Estimated by a model fitted to DFT

Crystal & Method & Remark & Work per unit area to separate the interface into two free surfaces [J/m^2] \\
\hline
hexagonal Pd₂Si (112̄1) on top of orthorhombic MgTi₂O₅ (001) & ML-estimated r2SCAN+rVV10 & this method failed a lab check: work of separation & 1.5 \\